Predictions of a model fitted to DFT for materials that may not exist (not first-principles results)

compound & symmetry & system & theory & remark & result \\
\hline
NaAlGeN₃ & P2₁/m & fluorine dopant on a nitrogen site, defect formation energy minimized over growth conditions & ML-r2SCAN with HSE06 band edges & further charges may be stable & formation energy with the Fermi level at midgap 1.28 eV \\
Cs₂ScSbSe₄ & R-3m & - & ML-r2SCAN+rVV10 & - & estimated electronic band gap 1.19 eV \\
YTiVMo₂O₁₂ & Cm & - & ML-HSE06 & - & estimated electronic band gap 3.83 eV \\
Sr (111)–rock salt-structured KCl (001) interface & - & - & ML-r2SCAN+rVV10 with HSE06 band edges & - & electron barrier height 1.02 eV \\
KTl₃Cl₄(211) surface & Im-3m & - & ML-r2SCAN+rVV10 & - & specific surface energy 0.29 J/m^2 \\
Mn2TaSe4 & P-1 & - & ML-r²SCAN & - & formation energy from the elements -0.85 eV/atom \\
Rb₃Dy₂Mo₄P₃O₂₄ & P1 & - & ML-r²SCAN & - & ε(0) 8.7 \\
CaBiO(SiO₃)F & Pcca & - & ML-r²SCAN & - & estimated electronic band gap 3.98 eV \\
Sr₃Mo₂O₇ & Fmmm & - & ML-PBEsol+U & - & ε(0) 23.0 \\
Cr6RhIr5 & Immm & - & ML-r²SCAN & - & estimated electronic band gap 0.00 eV \\
Hf₁₁Si₃Mo₂N₁₀(10-10) surface & P6₃/mmc & - & an ML model of the study of adsorption in HSE06+D4 (starting from r2SCAN's structures) & - & adsorption energy of hydrogen from HSE06 with the D4 dispersion correction -0.92 eV \\
Eu₂CuOF₁₂(10-1) surface & P-1 & from the bulk band edges & ML-r2SCAN+U & - & VBM depth below vacuum 8.96 eV \\
Pm-3m ScF3(100) on Pm-3m YMg(110), fit 3 & - & - & ML-r2SCAN+rVV10 & this method failed a lab check & separation work 1.53 J/m^2 \\
a-Ge₀.₆Ta₀.₄O₁.₆/4H-SiC heterojunction & - & - & ML-r2SCAN with hybrid band edges & a learned potential made the glass; this method failed a lab check & conduction-band edge of the insulator above that of the semiconductor 0.49 eV \\
Mo (110)–BaO-terminated cubic perovskite-structured BaSnO₃ (001) interface & - & - & ML-r2SCAN+rVV10 with HSE06 band edges & - & electron barrier height -0.64 eV \\
a-Si₁₄.₁Zn₁₀.₆Al₈.₃B₆.₃O₆₀.₇ & - & - & ML-r2SCAN+rVV10 & a learned potential made the glass & E-modulus 72 GPa \\